Predictions of a model fitted to DFT (not first-principles results)

ML-r2SCAN predicts that Mg₃CoAg₂Ge₁₈ (C2/c, No. 15) has a formation energy per atom of 0.1 eV atom⁻¹. ML-r²SCAN+U predicts that GaCr15O32 (Pm) has a formation energy per atom of -2.0 eV atom⁻¹. ML-r2SCAN gives Sb at infinite dilution in Mn (I-43m, No. 217) an impurity solution energy relative to its pure element of -0.3 eV. ML-r2SCAN gives K₂Zn₃AgBi₆ (P6₃/mcm, No. 193) a formation energy per atom of -0.1 eV atom⁻¹. ML-r2SCAN gives Y2Ti4Co7Ge6 (P-3m1) a ħω_p of 1.6 eV. ML-r²SCAN+rVV10 with HSE06 band edges gives monolayer MoSSe (S side down) on Pb(100) (remark: this method failed a lab check) a Schottky barrier height for electrons of 0.3 eV. ML-r²SCAN+rVV10 with HSE06 band edges predicts that a copper-on-tantalum antisite in sulvanite-type Cu₃TaTe₄ (under the most favorable growth conditions for the defect) (remark: further charges may be stable) has a defect formation enthalpy with the Fermi energy at midgap of 1.0 eV. ML-r²SCAN+D4 predicts that KZnScS₃(110) (Cmcm, No. 63) has an ionization energy of 4.9 eV.